Estimates, from a fitted model

compound | ML-estimated Vickers hardness H_V [GPa]
Ag$_{1.99}$Cu$_{0.01}$Zn$_{0.88}$Be$_{0.12}$GeS$_4$ is 2.69
O$_9$RbSb$_3$Zn$_4$ is 3.40
Ti$_{0.8}$P$_{0.2}$ is 10.0
CuDyPb is 2.92
Er$_2$Sn$_2$S$_7$ is 3.31
Tl12Se is 0.317
YTiRh$_3$ is 4.92
BiAuO is 2.48
ZrFe$_2$Ge is 8.1
YP$_4$ is 6.4
Cd2Au11 is 1.66
GaP$_{0.84}$Sb$_{0.16}$ (F$\bar{4}$3m) is 8.0
Tl$_6$Sn$_3$Bi$_6$PtS$_{20}$ is 0.69
Co$_2$B$_7$ is 21.8
Rh$_4$Co (I4/m) is 1.63